ML estimates for real and hypothetical materials.

- PdIr3 [P4/nmm, #129]: ML-r2SCAN shear modulus G 159 GPa
- a-Ga42In11Se40Te7: ML-r²SCAN+rVV10 (remark: a learned potential made the glass) mass density ρm 5.3 g/cm3